Estimates for ideal, clean interfaces

compound & method & remark & result \\
\hline
I4/mcm TiSb2(101) on F-43m GaAs(110) & ML-r2SCAN+rVV10 & this method failed a lab check: work of separation & work of interfacial separation 0.95 J/m² \\
interface between CuAu(101) and scheelite-type LiYF4(101) & ML-r2SCAN+rVV10 & this method failed a lab check: a work of adhesion's change between two substrates & work of separation (WoS) 0.49 J/m² \\
interface between V(110) and berlinite-type GaPO4(01−12) & ML-r2SCAN+rVV10 & this method failed a lab check: a work of adhesion's change between two substrates & work of separation (WoS) 2.43 J/m² \\
Pd(110) with an YB2(11-20) overlayer & ML-r2SCAN+rVV10 & - & work of interfacial separation 4.63 J/m² \\
Pm-3m MgAu(100) on Cmc21 Rb2Se3(110) & ML-r2SCAN+rVV10 & this method failed a lab check: work of separation & work of interfacial separation 1.44 J/m² \\
P4/mbm Mo3B2(110) on P63/mmc Ru(0001) & ML-r2SCAN+rVV10 & - & work of interfacial separation 5.7 J/m² \\
ScNbO4(010) with a K2PdCl4(001) overlayer & ML-r2SCAN+rVV10 & - & work of interfacial separation 0.24 J/m² \\
In(001) with a cubic TaN(100) overlayer & ML-r2SCAN+rVV10 & - & work of interfacial separation 1.18 J/m² \\
F-43m ZnS(110) on F-43m CuI(110) & ML-r2SCAN+rVV10 & - & work of interfacial separation 0.19 J/m² \\
Pa-3 PdAs2(100) on I4/mmm In(001) & ML-r2SCAN+rVV10 & - & work of interfacial separation 1.38 J/m² \\
Ta2C(0001) with an IrGe(101) overlayer & ML-r2SCAN+rVV10 & - & work of interfacial separation 4.95 J/m² \\
P-3m1 La2O3(0001) on R-3m ScAlCO(01-12) & ML-r2SCAN+rVV10 & - & work of interfacial separation 0.96 J/m² \\